Cu3V3Ba2K4F26 (space group #146) / ML-r²SCAN / conduction-band effective mass 22.6 m_e
barium antimonate (space group #162), hydrogen interstitial, under the most favorable growth conditions for the defect / ML-r²SCAN with HSE06 band edges (remark: further charges may be stable) / formation energy (EF = Eg/2) -0.06 eV
amorphous S81Sb12Si7 / ML-HSE (remark: a learned potential made the glass) / estimated electronic gap not counting tail states 2.54 eV
sodium lithium bismuth oxide Na3LiBi4O12 (space group #11) / ML-r²SCAN / conduction-band effective mass 0.42 m_e
MoV6Se11O3 (space group #146) / ML-r²SCAN+rVV10 / incompressibility 42.3 GPa
magnesium cadmium sulfide MgCd2S3 (space group #36), (310) face, from the bulk band edges / ML-HSE / IP 6.98 eV
SrZnTeO5 (space group C2/c) / ML-r²SCAN / electronic dielectric constant 3.62
ML PbI2 contacted by Td-WTe2 / ML-r²SCAN+rVV10 with HSE06 band edges (remark: this method failed a lab check) / Schottky barrier to the conduction band 0.41 eV
zirconium vanadium phosphide Zr3VP2 (space group #42), (131) face / ML-r²SCAN / surface formation energy 1.98 J m⁻²
Pt3Zn on CdZnTe2(001) / ML-r²SCAN with HSE06 band edges (remark: this method failed a lab check) / Schottky barrier to the conduction band 0.76 eV
tin arsenide Sn6As5 (space group #12) / ML-r²SCAN+rVV10 / ΔHf -0.04 eV per atom
Sr6TiO8 (space group Fm-3m), N on O's site / ML-r²SCAN with HSE06 band edges (remark: further charges may be stable) / charge-state transition level (−/0) referenced to the VBM 2.06 eV